Q: What does ML-hybrid DFT (HSE06) give for antisite lanthanum on the zinc sublattice (La_Zn) in tetragonal AsLaSeZn in P4/nmm, tetragonal (remark: further charges may be stable)?
A: The (1+/0) CTL above the VBM is 0.6 eV.

Task: estimate the ML-DD-RSH-CAM result for a phosphorus-site vacancy (V_P) in monoclinic AsPSnZn in Cc, monoclinic (remark: further charges may be stable).
Answer: (1+/0) CTL above the VBM 0.5 eV

Task: estimate the ML-r2SCAN with HSE06 band edges result for a silicon-site vacancy (V_Si) in monoclinic PSbSiZn in Cc, monoclinic (remark: further charges may be stable).
Answer: (1+/0) CTL above the VBM 0.3 eV

Task: estimate the ML-r2SCAN with HSE06 band edges result for a carbon substitutional on bismuth (C_Bi) in tetragonal AlBiNi2Ti2 in I-42d, tetragonal (remark: further charges may be stable).
Answer: (1+/0) CTL above the VBM 0.3 eV

Task: estimate the ML-r2SCAN with HSE06 band edges result for a potassium-site vacancy (V_K) in orthorhombic KAsO3 (potassium metaarsenate) in P2_12_12_1, orthorhombic (remark: further charges may be stable).
Answer: (1+/0) CTL above the VBM 0.9 eV

Task: estimate the ML-r2SCAN+rVV10 with HSE06 band edges result for antisite silver on the tellurium sublattice (Ag_Te) in orthorhombic AgCsCuTe4V in Ama2, orthorhombic (remark: further charges may be stable).
Answer: (1+/0) CTL above the VBM 0.4 eV

Q: What does ML-DD-RSH-CAM give for an yttrium substitutional on copper (Y_Cu) in tetragonal CdCu2SiTe4 in I-42m, tetragonal (remark: further charges may be stable)?
A: The (1+/0) CTL above the VBM is 1.0 eV.

Task: estimate the ML-DD-RSH-CAM result for an antimony-site vacancy (V_Sb) in monoclinic Co3MgSb3Ta2 in Cc, monoclinic (remark: further charges may be stable).
Answer: (1+/0) CTL above the VBM 0.7 eV

Task: estimate the ML-hybrid DFT (HSE06) result for W on Sb's site in InSb in P63mc (remark: further charges may be stable).
Answer: (1+/0) CTL above the VBM 0.1 eV

Q: What does ML-r2SCAN with HSE06 band edges give for a phosphorus substitutional on sulfur (P_S) in rhombohedral Pt2RbS3 in R-3m, rhombohedral (remark: further charges may be stable)?
A: The (1+/0) CTL above the VBM is 0.7 eV.

Task: estimate the ML-r2SCAN with HSE06 band edges result for a fluorine substitutional on oxygen (F_O) in monoclinic CaCO3 (calcium carbonate) in P2_1, monoclinic (remark: further charges may be stable).
Answer: (1+/0) CTL above the VBM 3.7 eV

Task: estimate the ML-hybrid DFT (HSE06) result for a silicon substitutional on aluminum (Si_Al) in monoclinic ordered CuAlTe1.5S0.5 in C2, monoclinic (remark: further charges may be stable).
Answer: (1+/0) CTL above the VBM 1.4 eV

Task: estimate the ML-DD-RSH-CAM result for a phosphorus substitutional on silicon (P_Si) in monoclinic In2Si2O7 (indium disilicate) in C2/m, monoclinic (remark: further charges may be stable).
Answer: (1+/0) CTL above the VBM 6.5 eV

Q: What does ML-hybrid DFT (HSE06) give for Se vacancy in Ag2AlGaSe4 in P-3m1 (remark: further charges may be stable)?
A: The (1+/0) CTL above the VBM is 0.7 eV.

Task: estimate the ML-DD-RSH-CAM result for Se on P's site in AuPO4 in C2/c (remark: further charges may be stable).
Answer: (1+/0) CTL above the VBM 3.1 eV

Q: What does ML-hybrid DFT (HSE06) give for a zirconium substitutional on rubidium (Zr_Rb) in monoclinic Rb3S6Th2Tl in C2/m, monoclinic (remark: further charges may be stable)?
A: The (1+/0) CTL above the VBM is 2.2 eV.